{"formula": "C2 La2 Rh3", "sg": "P2/m, No. 10", "case": "(001) slab", "xc": "ML-DFT-r2SCAN", "work function [eV]": 2.48}
{"formula": "Ga6 La1 Mn1", "sg": "P4/mmm, No. 123", "case": "pair of La_Ga and Ga_La antisite defects, charge: 0", "xc": "ML-DFT-r2SCAN", "energy to exchange two nearby atoms [eV]": 2.81}
{"formula": "Bi1 Cd1 O5 P1", "sg": "P-1, No. 2", "case": "neutral oxygen vacancy defect, O-rich limit", "xc": "ML-DFT-r2SCAN", "defect formation energy [eV]": 4.04}
{"formula": "H₃₁C₁₈NO₇", "sg": "Cmce, No. 64", "xc": "ML-r2SCAN+rVV10", "hole mass [m_e]": 10.5}
{"formula": "Au5 Fe3 Hf1 Ta12 Zn15", "sg": "P4/mmm, No. 123", "xc": "ML-DFT-r2SCAN", "energy of formation [eV per atom]": -0.13}
{"formula": "B6 La1 Nb1 V1", "sg": "Amm2, No. 38", "case": "(010) slab", "xc": "ML-DFT-r2SCAN", "work function [eV]": 3.07}
{"formula": "Cu₂MgSiS₄ (010) (Pmn2₁)/tungsten disulfide (0001) (P6₃/mmc) heterojunction", "xc": "ML-r2SCAN+rVV10 with HSE06 band edges", "valence offset (film less substrate) [eV]": -0.50}
{"formula": "(Ce,Ge)Ox-inserted amorphous SiO₂/HfO₂ (inserted cations: 75% Ce, 25% Ge)", "xc": "ML-DFT-r2SCAN", "remark": "a learned potential made the glass; this method failed a lab check; the HfO2 is largely crystalline", "threshold shift [V]": -0.467}